Source of all values: a machine-learned model estimating the named method's output, not calculations or measurements. Some random noise has been added.

The value we adopt for the ML-r2SCAN+rVV10 work of separation after relaxation of the interface between Ni(111) and α-silicon nitride-type Si3N4(0001) containing 5.8 atoms/nm² of N (remark: this method failed its lab check) is 1.7 J/m2.
We report the ML-r2SCAN+rVV10 work of separation (relaxed separated slabs minus the joined interface, per unit area, with the impurity on its preferred side) for an interface holding 7.4 S atoms per square nanometre between RuAl(110) and Mg-ended KMgF3(001) (cubic perovskite structure) (remark: this method failed a lab check: a work of adhesion's change between two substrates) as 0.3 J/m².
Question: For a layer of Ag(111) on a substrate of OsO2(101) (rutile structure) with an amount of C equivalent to 1/2 ML sandwiched between them (remark: this method has passed no lab check, and failed one on pairs that react), what is the relaxed separation energy per unit area in ML-r2SCAN+rVV10? Answer: 0.7 J/m2.
With exchange and correlation described by ML-r2SCAN, the relaxed work of separation (impurity left on the energetically preferred surface) for a layer of CuPd(110) on a substrate of GeO2(110) (rutile structure) with an amount of H equivalent to 1/4 ML sandwiched between them (remark: not checked against measurements) is 0.66 J/m2.
In this work, the relaxed work of separation (impurity left on the energetically preferred surface) for Pd(001) in contact with rutile-type TiO2(110) across an interface containing 11.1 Ti atoms per square nanometre (remark: this method failed a lab check: a work of adhesion's change between two substrates) at the ML-r2SCAN+rVV10 level is 3.7 J/m².
Here the separation energy per unit area (after relaxation, impurity kept on the side that minimizes the energy) for the Au(001)/rock salt-type TaC(001) interface after the addition of 12.6 H atoms per square nanometre (remark: this method has passed no lab check, and failed one on pairs that react) is given by ML-r2SCAN+rVV10 as 1.3 J/m2.
For NiAl(110) bonded to SrO-ended cubic perovskite-type SrTiO3(001) with a sheet density of 3.3e14 S atoms per cm² in between (remark: not checked against measurements), the film-substrate work of separation (including relaxation, with the impurity remaining on the surface where it is more stable) at the ML-r2SCAN level of theory is 0.5 J/m².
For the work of separation (relaxed separated slabs minus the joined interface, per unit area, with the impurity on its preferred side) of Rh(001) deposited over 8.4 atoms of C per square nanometre on La2O3(0001) (A-type sesquioxide structure) (remark: this method failed a lab check: a work of adhesion's change between two substrates), ML-r2SCAN+rVV10 yields 1.7 J/m2.
System: Pd(001)/PtCoO2(11-20) (delafossite structure) with Mn impurities at 6.9e14 cm⁻² between film and substrate (remark: this method has passed no lab check, and failed one on pairs that react); functional: ML-r2SCAN+rVV10; work of separation (relaxed, with the impurity staying on whichever surface gives the lower energy): 3.1 J/m².
In the ML-r2SCAN description of TaSi2(11-21) (C40 structure) coated with CuZn(110), with 1/3 ML of N at the boundary (remark: not checked against measurements), the work of separation after relaxation is 1.23 J/m2.
The ML-r2SCAN value of the work of separation for the In(101)/C40-type NbSi2(0001) interface after the addition of N at 8.8 atoms per nm² (remark: not checked against measurements) is 0.6 J/m².
For a layer of Cr(110) on a substrate of LiTaO3(10-10) (lithium niobate structure) with 3.6 atoms of C per square nanometre sandwiched between them (remark: this method failed a lab check: a work of adhesion's change between two substrates), we find the ML-r2SCAN+rVV10 work of separation to be 1.6 J/m².
Within the ML-r2SCAN approximation, the relaxed work of separation (impurity left on the energetically preferred surface) for Si3N4(0001) (α-silicon nitride structure) coated with Rh(111), with B impurities at 1.9e14 cm⁻² at the boundary (remark: not checked against measurements) takes the value 2.1 J/m2.
Next is NiAl(110)/rock salt-type HfN(001) with Ti at 4.4 atoms per nm² between film and substrate (remark: not checked against measurements), where ML-r2SCAN puts the work of separation (relaxed, with the impurity staying on whichever surface gives the lower energy) at about 2.22 J/m2.
System: In(101) in contact with TiSi-ended Ti5Si3(10-11) (Mn5Si3 structure) across an interface containing O impurities at 1.1e15 cm⁻² (remark: not checked against measurements); functional: ML-r2SCAN; work of adhesion (energy per area to part the interface into relaxed surfaces, leaving the impurity where the energy is lower): about 0.2 J/m².
For Au(001) on IrSi(011) (MnP structure) with S at 6.0 atoms per nm² trapped beneath the film (remark: not checked against measurements), we find the ML-r2SCAN work of separation after relaxation to be 0.5 J/m2.
